CaO2H2 (0001) on ferroelectric orthorhombic ZrO2 (110), lattice match 4; ML-r²SCAN+rVV10 (remark: this method failed a lab check); W_sep 1.23 J/m^2
Fm-3m NaF(100) on P42/mnm SnO2(100), fit 2; ML-r²SCAN+rVV10 (remark: this method failed a lab check); W_sep 0.52 J/m^2
Zr (10-11) on SmSF (001); ML-r²SCAN+rVV10 (remark: this method failed a lab check); W_sep 2.05 J/m^2
CuAu (101) on hexagonal CdSe (10-10); ML-r²SCAN+rVV10 (remark: this method failed a lab check); W_sep 1.03 J/m^2
Zn2SnO4 (001) [spinel (100)] on CaI2 (0001); ML-r²SCAN+rVV10 (remark: this method failed a lab check); W_sep 0.31 J/m^2
Co2MnAl (100) on Co3O4 (110); ML-r²SCAN+rVV10 (remark: this method failed a lab check); W_sep 3.13 J/m^2
PbS (111) on Pd2Si (11-21); ML-r²SCAN+rVV10 (remark: this method failed a lab check); W_sep 0.88 J/m^2
Na (110) on BaSnO3 (110), lattice match 2; ML-r²SCAN+rVV10 (remark: this method failed a lab check); W_sep 1.57 J/m^2
ZnAl2Se4 (100) on Ni13Te3 (111) (Fd-3m); ML-r²SCAN+rVV10 (remark: this method failed a lab check); W_sep 1.10 J/m^2
CaO2H2 (0001) on Cu2CdSnS4 (001); ML-r²SCAN+rVV10 (remark: this method failed a lab check); W_sep 0.46 J/m^2
P213 CoSi(110) on P63/mmc MoTe2(0001); ML-r²SCAN+rVV10 (remark: this method failed a lab check); W_sep 0.61 J/m^2
P42/mnm TaO2(100) on P4/nmm Ta2Se(001); ML-r²SCAN+rVV10 (remark: this method failed a lab check); W_sep 0.38 J/m^2
Cmcm YGe3(001) on Im-3m Fe(110); ML-r²SCAN+rVV10 (remark: this method failed a lab check); W_sep 3.10 J/m^2
W2C (010) on RbYS2 (0001), lattice match 2; ML-r²SCAN+rVV10 (remark: this method failed a lab check); W_sep 0.37 J/m^2
I4/mcm W2B(001) on P42/mmc PtS(112); ML-r²SCAN+rVV10 (remark: this method failed a lab check); W_sep 3.61 J/m^2
SnS (100) on InSiTe3 (0001); ML-r²SCAN+rVV10 (remark: this method failed a lab check); W_sep 0.29 J/m^2